# Estimates from a network trained on simulations for possibly hypothetical materials (not first-principles results)

Within ML-r2SCAN+rVV10, C12H10Cl2NBaO5 (space group P-1) is found to have an elastic constant (C13) of 15 GPa.

Within ML-r2SCAN+rVV10, Cr2AgF8 (space group P-1) is found to have an elastic constant (C13) of 32 GPa.

Within ML-r2SCAN, triclinic Na$_{2}$KP$_{3}$O$_{9}$ (space group P$\bar{1}$) is found to have an elastic constant (C13) of 21 GPa.

hexagonal Al$_{3}$AuPtNiZr$_{3}$ (space group P$\bar{6}$) was studied in ML-r2SCAN, where its elastic constant (C13) equals 133 GPa.

Within ML-r2SCAN, rhombohedral CuTi$_{6}$Zr$_{4}$Si$_{2}$NO$_{3}$ (space group R3m) is found to have an elastic constant (C13) of 108 GPa.

Within ML-r2SCAN, IrSi4P4 (space group P1) is found to have an elastic constant (C13) of 82 GPa.

Within ML-r2SCAN, BaB (space group Pnma) is found to have an elastic constant (C13) of 9 GPa.

Within ML-r2SCAN, rhombohedral Mg$_{2}$NiSnTi$_{2}$ (space group R3m) is found to have an elastic constant (C13) of 48 GPa.

tetragonal Sn$_{4}$AuNi (space group P4/mmm) was studied in ML-r2SCAN, where its elastic constant (C13) equals 68 GPa.

tetragonal GaFe$_{6}$Sb (space group P4/mmm) was studied in ML-r2SCAN, where its elastic constant (C13) equals 123 GPa.

Within ML-r2SCAN, orthorhombic CuPdScEu (space group Amm2) is found to have an elastic constant (C13) of 50 GPa.

Within ML-r2SCAN, orthorhombic Ca$_{4}$C$_{3}$ (space group Cmmm) is found to have an elastic constant (C13) of 21 GPa.

triclinic C$_{23}$H$_{28}$TiO$_{3}$Ge (space group P1) was studied in ML-r2SCAN+rVV10, where its elastic constant (C13) equals 6 GPa.

Within ML-r2SCAN, hexagonal Ru$_{3}$TeO$_{8}$ (space group P6$_{3}$mc) is found to have an elastic constant (C13) of 40 GPa.

Within ML-r2SCAN, orthorhombic Au$_{2}$InIr (space group Cmcm) is found to have an elastic constant (C13) of 136 GPa.

CaMn2F6 (space group P-31m) was studied in ML-r2SCAN+U, where its elastic constant (C13) equals 58 GPa.

MoSi8W3 (space group P3m1) was studied in ML-r2SCAN, where its elastic constant (C13) equals 97 GPa.

Within ML-r2SCAN, hexagonal Sn$_{3}$Au$_{2}$Ca (space group P6/mmm) is found to have an elastic constant (C13) of 53 GPa.

Within ML-r2SCAN, tetragonal AlAg$_{3}$ (space group I4/mmm) is found to have an elastic constant (C13) of 102 GPa.

Within ML-r2SCAN, Ba2SrIr (space group Cmcm) is found to have an elastic constant (C13) of 13 GPa.

LaGa29Co7Ag24 (space group P4/mmm) was studied in ML-r2SCAN, where its elastic constant (C13) equals 83 GPa.

Within ML-r2SCAN, tetragonal Ni$_{3}$Ta$_{5}$Ba (space group P4/nmm) is found to have an elastic constant (C13) of 53 GPa.

RuPd2AgO6 (space group Cmmm) was studied in ML-r2SCAN, where its elastic constant (C13) equals 133 GPa.

hexagonal SnMn$_{3}$Si$_{2}$ (space group P6/mmm) was studied in ML-r2SCAN, where its elastic constant (C13) equals 51 GPa.

orthorhombic ErSi$_{3}$Ge$_{2}$MoPd$_{13}$ (space group Cmmm) was studied in ML-r2SCAN, where its elastic constant (C13) equals 138 GPa.

tetragonal AgPdBaSb$_{2}$ (space group P4/nmm) was studied in ML-r2SCAN+rVV10, where its elastic constant (C13) equals 54 GPa.

orthorhombic PtSr$_{2}$La$_{2}$ (space group Cmmm) was studied in ML-r2SCAN, where its elastic constant (C13) equals 15 GPa.

Within ML-r2SCAN, orthorhombic CoGa$_{12}$Al$_{10}$Mg (space group Immm) is found to have an elastic constant (C13) of 55 GPa.

triclinic C$_{10}$H$_{9}$ClN$_{4}$S (space group P$\bar{1}$) was studied in ML-r2SCAN+rVV10, where its elastic constant (C13) equals 9 GPa.

monoclinic Al$_{3}$Te$_{5}$B (space group P2/m) was studied in ML-r2SCAN+U, where its elastic constant (C13) equals 8 GPa.

Within ML-r2SCAN, tetragonal SnGa$_{4}$Au$_{3}$Ca$_{2}$ (space group P$\bar{4}$m2) is found to have an elastic constant (C13) of 71 GPa.

Within ML-r2SCAN, trigonal PtIrAgNi$_{2}$Co$_{2}$Mn (space group P$\bar{3}$m1) is found to have an elastic constant (C13) of 96 GPa.